* SrCO3 in Pmmn, nitrogen replacing oxygen, in the growth that favours it most: ML-r²SCAN with HSE06 band edges (remark: further charges may be stable) formation energy for EF in the middle of the band gap 1.8 eV
* AlTi4C2As in P-6m2: ML-r²SCAN compression modulus 158 GPa
* VP/ZnO(000-1) metal-semiconductor junction: ML-r²SCAN interfacial energy γ -0.4 J/m^2
* Eu3Al13Fe3Si6Ir3 in I4/mmm, (103)-oriented surface: ML-r²SCAN E_vac − EF 3.9 eV